ML-DFT-r2SCAN gives v$_\text{O}^{×}$ in La$_2$O$_7$TaY [R$\bar{3}$, No. 148] (μ_O at the O-rich limit) a formation energy E$_f$ of 6.71 eV.

ML-HSE06+SOC gives the junction between In$_{0.3125}$Al$_{0.6875}$As$_{0.5625}$P$_{0.4375}$ and In$_x$Ga$_{1-x}$P (x = 0.375) grown on GaAs(001) (remark: this method failed a lab check) a valence band discontinuity ΔE$_v$ (positive if higher in In$_{0.3125}$Al$_{0.6875}$As$_{0.5625}$P$_{0.4375}$) of -0.05 eV.

ML-r²SCAN+rVV10 predicts that Y2MnZnCr2 [P21/c] has a directionally averaged lattice thermal conductivity κ$_l$ at 300 K for a monoisotopic composition (Peierls–Boltzmann equation, r2SCAN) of 4.1 W/m-K.

ML-DFT-r2SCAN gives BaP$_2$Sn$_2$ [R$\bar{3}$m, No. 166] a G-modulus of 32.8 GPa.

ML-DFT-r2SCAN gives O$_7$ReY$_3$ [P$\bar{3}$, No. 147] a G-modulus of 71 GPa.

ML-r²SCAN+rVV10 gives a-(Y$_2$O$_3$)$_{0.289}$(Al$_2$O$_3$)$_{0.273}$(ZrO$_2$)$_{0.438}$ (remark: a learned potential made the glass) an energy of formation from the elements of -3.60 eV/atom.

ML-r²SCAN+rVV10 with HSE06 band edges gives monolayer PtTe2 on V(110) (remark: this method failed a lab check) a Schottky barrier Φ$_n$ of 1.06 eV.

ML-DFT-HSE06 gives Nb$_\text{Hf}$ in ordered Hf$_{0.25}$Zr$_{0.75}$O$_2$ [I$\bar{4}$2m, No. 121] (remark: further charges may be stable) a transition level ε(+1/0) measured from the VBM of 3.97 eV.

ML-r²SCAN+rVV10 with HSE06 band edges predicts that v$_\text{O}$ in antiperovskite GeOSr$_3$ [Pnma, No. 62] (remark: further charges may be stable) has a transition level ε(+1/0) measured from the VBM of 0.37 eV.

ML-r²SCAN with HSE06 band edges predicts that Ho$_\text{Ca}$ in B$_6$CaHfO$_{18}$Sr$_6$ [R$\bar{3}$, No. 148] (in the growth environment that most promotes this defect) (remark: further charges may be stable) has a defect formation energy E^f for a mid-gap Fermi level of -0.68 eV.

ML-BEEF-vdW, on RPBE's structures predicts that the InPt$_2$Tb (0001) surface [P6$_3$/mmc, No. 194] has a H adsorption energy (BEEF-vdW) of -0.40 eV.

ML-HSE06+SOC predicts that the junction between Zn$_x$Cd$_{1-x}$Se (x = 0.3125) and InAs$_{1-x}$P$_x$ (x = 0.8125) grown on InP(110) (remark: this method failed a lab check) has a valence band discontinuity ΔE$_v$ (positive if higher in Zn$_{0.3125}$Cd$_{0.6875}$Se) of -0.47 eV.